Surrogate-model predictions

Calculations on Sn(100) [I41/amd] deposited on NaI(100) [Fm-3m] with estimated r²SCAN+rVV10 (remark: this method failed a lab check: work of separation) yield a W_sep of 0.26 J/m^2.
Calculations on MgPd(110) [Pm-3m] deposited on AuSn4(001) [Ccce] with estimated r²SCAN+rVV10 yield a W_sep of 1.7 J/m^2.
With estimated r²SCAN+rVV10, we obtain for LiZn(111) [Fd-3m] deposited on Nb5N6(0001) [P63/mcm] a W_sep of 2.67 J/m^2.
With estimated r²SCAN+rVV10, we obtain for HfC(100) [Fm-3m] deposited on CrB(010) [Cmcm] a W_sep of 3.79 J/m^2.
Calculations on CrB4(100) [Pnnm] deposited on NiAs(10-10) [P63/mmc] with estimated r²SCAN+rVV10 yield a W_sep of 2.93 J/m^2.
Calculations on I-43d Sc4C3(100) on F-43m BeSe(100) with estimated r²SCAN+rVV10 yield a W_sep of 2.41 J/m^2.
Calculations on MgPd(100) [Pm-3m] deposited on PtAl(100) [P213] with estimated r²SCAN+rVV10 yield a W_sep of 2.86 J/m^2.
Calculations on BiVO4(11-1) [C2/c] deposited on WSe2(0001) [P63/mmc] with estimated r²SCAN+rVV10 yield a W_sep of 0.32 J/m^2.